PdRuNbGe in F-43m by ML-DFT (r2SCAN) → transport spin polarization 20 %
V2Cr6Mn in C2/m by ML-DFT (r2SCAN) → largest magnetic moment from the spin density integrated over an atomic sphere 2.73 μ_B